Properties predicted by machine learning (not simulated directly):

ML-r2SCAN meta-GGA run on CaLa2Co4Ga3 [P-4m2, #115] finished: Fermi-level density of states = 0.57 per eV per atom
ML-r2SCAN meta-GGA run on Ca9Y3Al3InIr4 [Pmm2, #25] finished: Fermi-level density of states = 0.56 per eV per atom
ML-r2SCAN meta-GGA run on Sr4Ba3Mg [P4/mmm] finished: Fermi-level density of states = 0.8 per eV per atom
ML-r2SCAN+rVV10 run on Sr2Bi3 [Pnna, #52] finished: Fermi-level density of states = 0.28 per eV per atom
ML-r2SCAN meta-GGA run on N2AgRh6 [C2/m, #12] finished: Fermi-level density of states = 0.9 per eV per atom
ML-r2SCAN+rVV10 run on Ca3Al3SiBi2 [P-62m, #189] finished: Fermi-level density of states = 0.35 per eV per atom
ML-r2SCAN meta-GGA run on Ga6CoPd [R-3m, #166] finished: Fermi-level density of states = 0.37 per eV per atom
ML-r2SCAN+U run on Ce3EuTi2SnBr4O8 [Pm] finished: Fermi-level density of states = 0.35 per eV per atom
ML-r2SCAN meta-GGA run on TaCr14Mo [Cmmm, #65] finished: Fermi-level density of states = 0.18 per eV per atom
ML-r2SCAN meta-GGA run on Ba4GeMn [C2/c, #15] finished: Fermi-level density of states = 0.52 per eV per atom
ML-r2SCAN+rVV10 run on Rb6Au2Se [Immm] finished: Fermi-level density of states = 0.38 per eV per atom
ML-r2SCAN meta-GGA run on Mg8MnGa2 [Immm] finished: Fermi-level density of states = 0.32 per eV per atom